# Neural-network predictions

## AlAs/Hg$_{0.4375}$Mg$_{0.5625}$S$_{0.8125}$Se$_{0.1875}$ heterostructure, pseudomorphic on Hg$_{0.3125}$Cd$_{0.6875}$S(001)
ML-HSE06 with spin–orbit coupling results
remark: this method failed a lab check
VBO (AlAs − Hg$_{0.4375}$Mg$_{0.5625}$S$_{0.8125}$Se$_{0.1875}$): 0.98 eV

## SnSeS (P63mc)
ML-r²SCAN+rVV10 results
modulus of elasticity in shear: 21.1 GPa

## SnBaTe$_2$(011) surface (P2$_1$/c)
ML-r²SCAN+rVV10 results
ionization potential (IP): 4.40 eV

## Y2Pd3Ag2 (C2/m)
ML-r²SCAN results
predicted band gap E$_g$: 0.00 eV